Estimates, from a fitted model

compound | ML-estimated bulk modulus [GPa]
DyEr₂ | 43
Zr6V5Sn7 | 110
Ru₀.₁₅Ti₂.₈₅Al₁.₁C₁.₈ | 160
Hf₈H₅P₅ | 150
Dy₂(CO₃)₃ | 80
CuIr2O4 | 180
LaPd₄Sb₁₂ [Im-3, No. 204] | 80
Pr₂Ti₂O₇ | 170
NiAlO | 150
Pd₀.₃Ru₀.₇ | 270
Be₂₂Co | 130
Zr₂IrC₂ | 220
Ti₀.₅₂Ni₂Mo₃C₀.₄₈ | 280
SnAl | 56
Al₅H₉ | 26
Pr₂TeF₄ | 75
NdFeAsO₀.₈₂F₀.₁₈ | 100
Li4Zn3O5 | 90
La0.21Ho0.79B6 | 170
Al₀.₄Ga₀.₆PO₄ | 35
BaNi₄Sb₁₂ | 80
Ba6Gd6Al6SnO22 | 110
Cs₂CuS₂ | 17
ZnCd₂In₄Te₉ | 30